# Learned estimates of DFT results for known or invented materials (not simulated directly)

With ML-r²SCAN, we obtain for La4P3S4 [Amm2] an Im ε_inter at ħω = 5 eV of 8.46.
Calculations on UTeZr [R3m] with ML-r2SCAN+rVV10 yield an Im ε_inter at ħω = 5 eV of 9.6.
Calculations on CaAuGa4 [P-4m2] with ML-r²SCAN yield an Im ε_inter at ħω = 5 eV of 5.31.
Calculations on Cu2Au4GaSb [R-3m] with ML-r²SCAN yield an Im ε_inter at ħω = 5 eV of 5.23.
With ML-r²SCAN, we obtain for Mg2TaPd9 [P4/mmm] an Im ε_inter at ħω = 5 eV of 5.96.
Calculations on Co3Sb [Fm-3m] with ML-r²SCAN yield an Im ε_inter at ħω = 5 eV of 7.68.
Calculations on AuMn2 [Fd-3m] with ML-r²SCAN yield an Im ε_inter at ħω = 5 eV of 6.65.
With ML-r2SCAN+rVV10, we obtain for CuAsIr [P-1] an Im ε_inter at ħω = 5 eV of 10.2.
With ML-r²SCAN, we obtain for Sr2Pt2GaIn3 [Cm] an Im ε_inter at ħω = 5 eV of 4.94.
Calculations on ZrNbAsC [P-6m2] with ML-r²SCAN yield an Im ε_inter at ħω = 5 eV of 10.8.
Calculations on Zn3RuIn [Fmmm] with ML-r²SCAN yield an Im ε_inter at ħω = 5 eV of 10.8.
Calculations on SrSn2Sb2 [R-3m] with ML-r²SCAN yield an Im ε_inter at ħω = 5 eV of 5.82.